A fitted model's guesses for real and hypothetical materials (not first-principles results).

At the ML-r²SCAN+rVV10 with HSE06 band edges level, Pm-3m TaIr3 (100) deposited on P2/c ZnWO4 (010) (remark: this method failed a lab check) shows a Schottky barrier to the conduction band of 0.34 eV.

According to ML-r²SCAN+rVV10 with HSE06 band edges, Fm-3m Ir (111) deposited on I4/mmm PbF4 (001) (remark: this method failed a lab check) has a Schottky barrier to the conduction band of 0.06 eV.

At the ML-r²SCAN+rVV10 with HSE06 band edges level, P42/mnm MoO2(001) on F-43m CdTe(100) (remark: this method failed a lab check) shows a Schottky barrier to the conduction band of 0.36 eV.

At the ML-r²SCAN+rVV10 with HSE06 band edges level, P-3m1 PdTe2 (0001) deposited on I-4 ZnIn2Se4 (100) (remark: this method failed a lab check) shows a Schottky barrier to the conduction band of 0.41 eV.

At the ML-r²SCAN+rVV10 with HSE06 band edges level, Pm-3m NdHg(110) on I4mm Ba2ZrTiO6(100) [perovskite (110)] (remark: this method failed a lab check; 4f levels left out) shows a Schottky barrier to the conduction band of 0.13 eV.

According to ML-r²SCAN+rVV10 with HSE06 band edges, I41md NbP (101) deposited on F-43m ZnSe (110) (remark: this method failed a lab check) has a Schottky barrier to the conduction band of 0.68 eV.

At the ML-r²SCAN+rVV10 with HSE06 band edges level, P6/mmm YCu5 (10-10) deposited on R-3m Y2Te3 (0001) (remark: this method failed a lab check) shows a Schottky barrier to the conduction band of 0.19 eV.

At the ML-r²SCAN+rVV10 with HSE06 band edges level, P4/mmm CoPt (001) deposited on P4/nmm AcOBr (001) (remark: this method failed a lab check) shows a Schottky barrier to the conduction band of 1.76 eV.